Estimates, from a fitted model

# ML-estimated elastic stiffness c_44 [GPa]; ML-estimated Youngs modulus [GPa]; ML-estimated energy of formation [eV/atom]; ML-estimated bulk modulus [GPa]
BaO6: 10 27.6 -0.81 24